Estimates, from a fitted model

Columns: ML-estimated Debye temperature [K]; ML-estimated enthalpy of formation ΔH_f [eV/atom]; ML-estimated incompressibility [GPa]; ML-estimated melting temperature [K]; ML-estimated mean atomic volume [Å³ per atom]
Pt3Ta4Te16 is 160 -0.36 42.6 1371 26.5
Au2BaBi2 is 130 -0.54 57 1073 27.6
V0.65Mo0.35 is 390 -0.10 216 2263 14.34
AlSi0.2Ge0.8P3 is 480 -0.37 79 1196 18.37
K2NiP5 is 290 -0.44 30.8 990 22.9
As2BaCoNi (I4/mmm) is 260 -0.67 68 1375 19.88
Ga20.4Mo4S0.6 is 270 -0.17 86 959 17.86
BaMn2OSe2 is 230 -1.7 50 1545 22.8
In4VZn (Cmcm) is 220 -0.03 67 826 20.8
NbTiYb is 200 -0.02 72 1338 21.9
EuGa4MgPt3Sm is 220 -0.9 98 1456 19.05
Cu9Os3P7Tb2 is 320 -0.52 147 1555 14.28
Br4Pt is 130 -0.36 16.3 510 28.3
Ca3Si6V5Y3 is 400 -0.59 84 1839 19.69
PrRu4Ta12 is 280 -0.21 210 2291 17.66
Ge4P3Co2 is 490 -0.31 127 1171 15.39
Cu3Si0.92Sn0.08Pd3 is 310 -0.34 162 1270 13.28
Co0.8Ir0.2 (Fm-3m) is 390 0.00 207 1706 11.97
Al18As2Mg3 is 410 -0.15 71 1008 17.88
Fe2Te8V4 is 190 -0.41 45.7 1198 22.4
BaDy2Se4 is 220 -2.2 56 1837 28.4
Mo4Si9W3Zr is 540 -0.44 219 2244 14.30
PRh3Sm is 290 -1.0 165 1760 15.88
AsBRu is 490 -0.26 214 1657 12.45